Machine-learning estimates, not calculations

## cubic Rb2O(111)/cubic GaAs(111)A interface
ML-predicted r2SCAN+rVV10 results
work per unit area to separate the interface into two free surfaces: 0.46 J/m²

## Pm-3m Ti3AlN(110) on P4mm BaTiO3(100)
ML-predicted r2SCAN+rVV10 results
remark: this method failed a lab check: work of separation
work per unit area to separate the interface into two free surfaces: 3.6 J/m²

## orthorhombic YGe3(001)/orthorhombic Y3Ge5(011) interface
ML-predicted r2SCAN+rVV10 results
work per unit area to separate the interface into two free surfaces: 1.72 J/m²

## 413 MAX phase AlTi4N3(0001)/cubic TaIr3(111) interface
ML-predicted r2SCAN+rVV10 results
work per unit area to separate the interface into two free surfaces: 5.73 J/m²

## tetragonal Ta5Si3(211)/bcc Na(110) interface
ML-predicted r2SCAN+rVV10 results
work per unit area to separate the interface into two free surfaces: 1.34 J/m²

## cubic Pd3Sn(111)/hexagonal Hf(0001) interface
ML-predicted r2SCAN+rVV10 results
work per unit area to separate the interface into two free surfaces: 4.14 J/m²

## monoclinic Hf2Te(001)/chalcopyrite CaGeN2(001) interface
ML-predicted r2SCAN+rVV10 results
remark: this method failed a lab check: work of separation
work per unit area to separate the interface into two free surfaces: 1.31 J/m²

## hexagonal Ru(0001)/A15 Nb3Te(111) interface
ML-predicted r2SCAN+rVV10 results
work per unit area to separate the interface into two free surfaces: 4.55 J/m²

## rock-salt TbAs(100)/hexagonal VB2(10-12) interface
ML-predicted r2SCAN+rVV10 results
work per unit area to separate the interface into two free surfaces: 2.52 J/m²

## hexagonal TiSe(10-10)/orthorhombic TlF(100) interface
ML-predicted r2SCAN+rVV10 results
remark: this method failed a lab check: work of separation
work per unit area to separate the interface into two free surfaces: 0.23 J/m²

## monoclinic Pt5Se4(001)/tetragonal Ir3Si(101) interface
ML-predicted r2SCAN+rVV10 results
work per unit area to separate the interface into two free surfaces: 2.14 J/m²

## orthorhombic NiGe(001)/monoclinic Nb2Se3(10-1) interface
ML-predicted r2SCAN+rVV10 results
work per unit area to separate the interface into two free surfaces: 0.93 J/m²